Rough figures, taken from calculations and perturbed at random

CaF2 (space group Fm-3m), Ni migration by the vacancy mechanism, fluorite-type, on Ca's site, paired with a vacancy of Ca, charge -2, unpaired electrons: 2 by approximate DFT (r2SCAN) => migration barrier for 3D percolation 1.41 eV
LiTaO<sub>3</sub> (lithium tantalate) (space group R3c, No. 161), V<sub>O</sub>-mediated F<sub>O</sub> diffusion, rhombohedral, 3+ charge state by approximate DFT (r2SCAN) (remark: The guest and the vacancy have formal charges of one sign, so they may repel, and be kept together only by the definition) => migration barrier for 3D percolation 0.88 eV